Estimated by a model fitted to DFT

According to ML-r²SCAN+rVV10, a film of Yb(110) [Fm$\bar{3}$m] on NbSi$_2$(10$\bar{1}$0) [P6$_2$22] has a work of separation of 2.5 J m-2.
According to ML-r²SCAN+rVV10, a Ni(111) coating on Na$_2$O(111) (remark: this method failed a lab check: a work of adhesion's change between two substrates) has a work of separation of 0.6 J m-2.
At the ML-r²SCAN+rVV10 level, P-4m2 AlInP2(112) [zincblende (110)] on P4/nmm SrHCl(001) shows a work of separation of 0.4 J m-2.
According to ML-r²SCAN+rVV10, a film of KNbO$_3$(010) [Amm2] on SrHfO$_3$(001) [Pnma] has a work of separation of 2.9 J m-2.
At the ML-r²SCAN+rVV10 level, a film of Bi(01$\bar{1}$2) [R$\bar{3}$m] on Ta$_4$AlC$_3$(0001) [P6$_3$/mmc] shows a work of separation of 2.8 J m-2.
According to ML-r²SCAN+rVV10, a film of YPt$_2$(110) [Fd$\bar{3}$m] on SiC$_2$N$_4$(110) [Pn$\bar{3}$m] (remark: this method failed a lab check: work of separation) has a work of separation of 1.3 J m-2.
According to ML-r²SCAN+rVV10, a film of Ta$_2$C(01$\bar{1}$1) [P$\bar{3}$m1] on BaNb$_7$O$_9$(001) [P4/mmm] has a work of separation of 1.9 J m-2.
At the ML-r²SCAN+rVV10 level, a film of YN(100) [Fm$\bar{3}$m] on RuSi(100) [P2$_1$3] shows a work of separation of 2.3 J m-2.
At the ML-r²SCAN+rVV10 level, a film of GaP(110) [F$\bar{4}$3m] on CuAlO$_2$(01$\bar{1}$2) [R$\bar{3}$m] shows a work of separation of 0.5 J m-2.
At the ML-r²SCAN+rVV10 level, a film of PdTe$_2$(0001) [P$\bar{3}$m1] on PbS(100) [Fm$\bar{3}$m] (remark: this method failed a lab check: work of separation) shows a work of separation of 0.4 J m-2.
At the ML-r²SCAN+rVV10 level, P63/mmc Zr(10-10) on P42/mnm TiO2(101) (remark: this method failed a lab check: work of separation) shows a work of separation of 3.3 J m-2.
At the ML-r²SCAN+rVV10 level, Pca21 HfO2(110) on R-3m SrZrN2(10-14) shows a work of separation of 2 J m-2.